Estimated by a model fitted to DFT

monoclinic SrNb2O6(010) on top of tetragonal CuGaSe2(110) / ML-estimated r2SCAN+rVV10 / interfacial work of separation: 0.53 J/m^2
hexagonal GaN(11-20) on top of rhombohedral BiFeO3(11-20) / ML-estimated r2SCAN+rVV10 / interfacial work of separation: 1.82 J/m^2
tetragonal MgTa2O6(100) on top of tetragonal Ca4P2O(001) / ML-estimated r2SCAN+rVV10 / interfacial work of separation: 1.19 J/m^2
cubic BaMoO3(110) on top of cubic NdPt2(100) / ML-estimated r2SCAN+rVV10 / interfacial work of separation: 2.06 J/m^2
Pm-3m FeRh(100) on I-42d AgGaS2(101) / ML-estimated r2SCAN+rVV10 (remark: this method failed a lab check: work of separation) / interfacial work of separation: 2.63 J/m^2
cubic TaC(100) on top of W(111) (Im-3m) / ML-estimated r2SCAN+rVV10 / interfacial work of separation: 3.56 J/m^2
rhombohedral Sb(0001) on top of cubic Cs2SnCl6(111) / ML-estimated r2SCAN+rVV10 (remark: this method failed a lab check: work of separation) / interfacial work of separation: 0.23 J/m^2
tetragonal CuAu(001) on top of orthorhombic BaZnF4(010) / ML-estimated r2SCAN+rVV10 (remark: this method failed a lab check: work of separation) / interfacial work of separation: 0.63 J/m^2